# Values estimated by a neural network for real and hypothetical materials (not first-principles results)

ML-r²SCAN gives ZnAl2SiN4 (Imma, No. 74) a mh* of 1.0 m_0.

ML-r²SCAN gives Sr2LaNbO6 (I4/m, No. 87) an effective mass of electrons of 1.0 m_0.